{"compound": "Ti4Zr2C5N", "space_group": "Amm2", "system": "(001) facet", "method": "ML-r2SCAN", "work function [eV]": 3.57}
{"compound": "Bi3SbS6", "space_group": "R3m", "system": "neutral S vacancy, S-rich conditions", "method": "ML-r2SCAN+rVV10", "E_form [eV]": 1.57}
{"compound": "BaNa2Sr7B6N12", "space_group": "Pn-3m", "method": "ML-r2SCAN", "ion-clamped dielectric constant (r²SCAN)": 3.85}
{"compound": "SrTa4O11 (11-20) contacted by nickel monoaluminide (110)", "method": "ML-r2SCAN+rVV10 with HSE06 band edges", "remark": "this method failed a lab check", "Schottky barrier Φn [eV]": 1.07}
{"compound": "ErPt2 on β-Ga2O3(001)", "method": "ML-r2SCAN with HSE06 band edges", "remark": "this method failed a lab check; 4f levels left out", "Schottky barrier Φn [eV]": 0.07}
{"compound": "ditantalum silicide (112)/CaZn2As2 (0001) stack", "method": "ML-r2SCAN+rVV10", "remark": "this method failed a lab check", "work of separation per unit area [J m-2]": 2.34}
{"compound": "SrSnGe", "space_group": "P63/mmc", "method": "ML-HSE06", "estimated band-gap energy [eV]": 0.00}
{"compound": "Rb2AgCl3", "space_group": "P-3m1", "method": "ML-r2SCAN", "shear modulus G [GPa]": 8.4}
{"compound": "Ag2ErTbSe4", "space_group": "Cmm2", "system": "interstitial Zn, in the growth environment that most promotes this defect", "method": "ML-r2SCAN with HSE06 band edges", "remark": "further charges may be stable", "formation energy for EF in the middle of the band gap [eV]": 2.52}
{"compound": "amorphous Ge11Si14As7S68", "method": "ML-r2SCAN+rVV10", "remark": "a learned potential made the glass", "energy of formation from the elements [eV atom⁻¹]": -0.37}
{"compound": "InCuO2", "space_group": "R-3m", "system": "F replacing O, in the growth environment that most promotes this defect", "method": "ML-r2SCAN with HSE06 band edges", "remark": "further charges may be stable", "formation energy for EF in the middle of the band gap [eV]": 1.20}
{"compound": "Zn16Sn8O31Se", "space_group": "Cm", "method": "ML-r2SCAN", "ion-clamped dielectric constant (r²SCAN)": 4.37}
{"compound": "Ga4Y7As2S6N5", "space_group": "P-1", "method": "ML-HSE06", "estimated band-gap energy [eV]": 1.83}
{"compound": "stack with a mixed oxide of calcium (50%) and lanthanum (50%) between amorphous SiO2 and amorphous HfO2", "method": "ML-r2SCAN", "remark": "a learned potential made the glass; this method failed a lab check; the HfO2 is largely crystalline", "ΔVth [V]": -0.789}
{"compound": "Ba2CuAs2O8", "space_group": "C2/m", "system": "(20-1) facet, from the bulk band edges", "method": "ML-HSE06", "IP [eV]": 6.01}
{"compound": "AlRhCrB2", "space_group": "Amm2", "method": "ML-r2SCAN", "shear modulus G [GPa]": 144}